Estimated by a model fitted to DFT

{"compound": "Ta2B(101) (CuAl2 structure) with a Sn(100) overlayer", "method": "ML-estimated r2SCAN+rVV10", "remark": "this method has passed no lab check, and failed one on pairs that react", "interface separation energy [J/m^2]": 3}
{"compound": "Cs2PtC2(10-10) on top of GaP(100)", "method": "ML-estimated r2SCAN+rVV10", "work of separation per unit area [J/m^2]": 0.5}